Estimated by a model fitted to DFT

Q: What does ML-predicted r2SCAN+rVV10 give for TaP(001) (I4$_1$md) grown on Y$_2$BiO$_2$(001) (I4/mmm)?
A: The W$_{sep}$ is 2.74 J/m2.

Q: What does ML-predicted r2SCAN+rVV10 give for Mo$_3$Si(100) (Pm-3n) grown on SrIn$_2$P$_2$(0001) (P6$_3$/mmc) (remark: this method failed a lab check: work of separation)?
A: The W$_{sep}$ is 2.84 J/m2.